Estimated by a model fitted to DFT

Calculations on Ni(001)/CeO<sub>2</sub>(110) with ML-estimated r²SCAN+rVV10 (remark: this method failed a lab check: a work of adhesion's change between two substrates) yield a work of separation of 1.93 J/m^2.

With ML-estimated r²SCAN+rVV10, we obtain for Fm-3m Ni(111) on P-6m2 TaN(10-10) a work of separation of 2.85 J/m^2.

Calculations on Sn(100) on Ti2N(111) (anti-rutile structure) with ML-estimated r²SCAN+rVV10 (remark: this method has passed no lab check, and failed one on pairs that react) yield a work of separation of 1.99 J/m^2.

With ML-estimated r²SCAN+rVV10, we obtain for CuPd(110) on Ti-ended Ti2GaC(0001) (211 MAX structure) (remark: this method has passed no lab check, and failed one on pairs that react) a work of separation of 4.73 J/m^2.

With ML-estimated r²SCAN+rVV10, we obtain for a HoMg(100)/VIr<sub>3</sub>(100) junction a work of separation of 4.65 J/m^2.

With ML-estimated r²SCAN+rVV10, we obtain for C2/m CuAl(001) on R-3m NaTmS2(10-14) (remark: this method failed a lab check: work of separation) a work of separation of 1.27 J/m^2.

Calculations on a Ca<sub>4</sub>As<sub>2</sub>O(001)/CdTe(110) junction with ML-estimated r²SCAN+rVV10 yield a work of separation of 0.68 J/m^2.

Calculations on a Mo<sub>2</sub>N(001)/NbRu(101) junction with ML-estimated r²SCAN+rVV10 yield a work of separation of 4.47 J/m^2.

Calculations on a PrMg(110)/Bi(01-12) junction with ML-estimated r²SCAN+rVV10 yield a work of separation of 1.56 J/m^2.

With ML-estimated r²SCAN+rVV10, we obtain for La(111) on N-ended Ta2N(0001) (ε-Fe2N structure) (remark: this method has passed no lab check, and failed one on pairs that react) a work of separation of 3.12 J/m^2.

Calculations on a HfW<sub>2</sub>(110)/TlErS<sub>2</sub>(0001) junction with ML-estimated r²SCAN+rVV10 (remark: this method failed a lab check: work of separation) yield a work of separation of 1.54 J/m^2.

With ML-estimated r²SCAN+rVV10, we obtain for a hexagonal La(0001)/Sc<sub>2</sub>C(0001) junction a work of separation of 1.95 J/m^2.

Calculations on a Nd(0001)/HfH<sub>2</sub>(112) junction with ML-estimated r²SCAN+rVV10 yield a work of separation of 2.32 J/m^2.

Calculations on a Ni(111)/Mo<sub>3</sub>Si(111) junction with ML-estimated r²SCAN+rVV10 yield a work of separation of 4.31 J/m^2.

With ML-estimated r²SCAN+rVV10, we obtain for a PdTe(0001)/Pd<sub>2</sub>Si(0001) junction a work of separation of 2.33 J/m^2.

Calculations on Immm CsS(011) on R-3c InF3(01-12) with ML-estimated r²SCAN+rVV10 yield a work of separation of 0.57 J/m^2.

Calculations on Fd-3m TiW(100) [bcc (100)] on Fm-3m DyH2(111) with ML-estimated r²SCAN+rVV10 yield a work of separation of 2.29 J/m^2.

With ML-estimated r²SCAN+rVV10, we obtain for a ZrRu(100)/AlGaN<sub>2</sub>(010) [wurtzite (10-10)] junction (remark: this method failed a lab check: work of separation) a work of separation of 3.11 J/m^2.

With ML-estimated r²SCAN+rVV10, we obtain for a ScAl<sub>3</sub>C<sub>3</sub>(0001)/Ba<sub>2</sub>MgWO<sub>6</sub>(111) junction a work of separation of 2.66 J/m^2.

With ML-estimated r²SCAN+rVV10, we obtain for a LaMg(110)/Sr<sub>2</sub>Nb<sub>2</sub>O<sub>7</sub>(010) junction (remark: this method failed a lab check: work of separation) a work of separation of 2.27 J/m^2.

Calculations on a Sr<sub>2</sub>Ta<sub>2</sub>O<sub>7</sub>(010)/LaInO<sub>3</sub>(001) junction with ML-estimated r²SCAN+rVV10 yield a work of separation of 1.33 J/m^2.

With ML-estimated r²SCAN+rVV10, we obtain for a Ba<sub>4</sub>Ta<sub>2</sub>O<sub>9</sub>(0001)/K<sub>3</sub>Sb(0001) junction a work of separation of 0.8 J/m^2.

Calculations on P-421m AgYTe2(101) on P4/nmm LaOF(101) with ML-estimated r²SCAN+rVV10 yield a work of separation of 0.78 J/m^2.

With ML-estimated r²SCAN+rVV10, we obtain for a Si<sub>2</sub>CN<sub>4</sub>(100)/CaO(100) junction a work of separation of 1.65 J/m^2.